# Output of a DFT surrogate for materials that may not exist (not simulated directly)

## Ba1 S4 W1 in P2_1/c
ML-r2SCAN and r2SCAN+rVV10 results
wavenumber of the highest-lying longitudinal polar phonon: 495 cm-1

## As1 N1 Sn1 Sr2 in P2_1/m
ML-DFT (r2SCAN) results
transverse contraction ratio: 0.273

## Ta3N5(110) covered by Fe(110)
ML-r2SCAN+rVV10 results
remark: this method failed a lab check
work of adhesion (capped at twice the metal surface energy): 2.43 J/m2

## ordered Mo2Ge0.5Si0.5C in P-6m2
ML-DFT (r2SCAN) results
volume-normalised absorption cross-section of a small spherical particle in water over 700–1350 nm: 4.12 μm²/μm³

## ordered La3Al0.5Ga1.5Rh4 in Pmm2
ML-DFT (r2SCAN) results
ε″ (interband, 0.5 eV): 64

## Cu1 F2 Sr2 Te2 in P-4m2
ML-r2SCAN+rVV10 results
electronic density of states at the Fermi level N(EF): 0.370 per eV per atom

## orthorhombic BaSiO3(001) on pyrochlore La2Zr2O7(110)
ML-r2SCAN+rVV10 with HSE06 band edges results
band offset CBM(BaSiO3) − CBM(La2Zr2O7): 0.48 eV

## Ir2Rh5Ga in I4/mmm
ML-DFT (r2SCAN) results
transverse contraction ratio: 0.284

## Mn2SbAsO6 in Cmm2
ML-r2SCAN+U results
vib. free energy (100 K): 63.1 meV atom⁻¹

## Ag1 Au1 Mg1 Ti1 in P-43m
ML-DFT (r2SCAN) results
absorptance averaged over the solar spectrum in the opaque limit: 43.6 %

## Dy2 In1 Se1 in Cmcm
ML-DFT (r2SCAN) results
stiffness coefficient c66: 33.7 GPa

## Rb3Na(O2)4 in I4/mmm
ML-DFT (r2SCAN) results
volume: 18.1 A^3/atom